Sr3LaCo4Si12 (space group P-6m2) | ML-r2SCAN | maximum phonon frequency: 403 cm⁻¹
tetragonal Ba4K2Br5Cl5 (space group P-4m2, No. 115) | ML-r²SCAN+rVV10 | maximum phonon frequency: 204 cm⁻¹